Machine-learning estimates, not calculations

- monoclinic HfO2 (space group P21/c), complex formed by magnesium replacing hafnium and manganese in an interstitial position (Mg_Hf–Mn_i): surrogate HSE06 hybrid DFT Eb (positive if bound) for Mg_Hf^{0} + Mn_i^{3+} -> (Mg_Hf-Mn_i)^{3+} 3.06 eV